Machine-learning estimates, not calculations

ML-predicted r2SCAN+rVV10 run on P63/mmc Hf(0001) on P-421c Pd4Se(100) finished: work of separation = 4.96 J/m²
ML-predicted r2SCAN+rVV10 run on tetragonal Cs2HgO2 (101) on hexagonal BN (0001) finished: work of separation = 0.21 J/m²
ML-predicted r2SCAN+rVV10 run on cubic CdF2 (111) on trirutile MgTa2O6 (100) finished: work of separation = 1.26 J/m²
ML-predicted r2SCAN+rVV10 run on I41md NbAs(001) on Fm-3m HfC(100) finished: work of separation = 3.01 J/m²